Estimates, from a fitted model

# ML-estimated hardness H [HV]; ML-estimated formation enthalpy [eV/at.]; ML-estimated Debye temperature [K]; ML-estimated bulk modulus B [gigapascals]
Cr2CoNb2 = 900 -0.07 410 207
Cr3GeO = 745 -0.73 400 139
Bi1.48Sb0.52Pt = 508 -0.36 210 120
HgTi2Se4 = 200 -1.03 190 52
YH1.13F0.75 = 450 -1.96 440 81
Ti0.26V0.74N = 1500 -1.31 750 271
Sc0.9Yb0.1GdO3 = 900 -3.89 500 178
Ga6Tb = 340 -0.35 290 70